{"compound": "film of tetragonal HfSiO₄ (101) on monoclinic Li₃TaO₄ (001)", "method": "ML-r²SCAN+rVV10 with HSE06 band edges", "valence offset (film less substrate) [eV]": 0.07}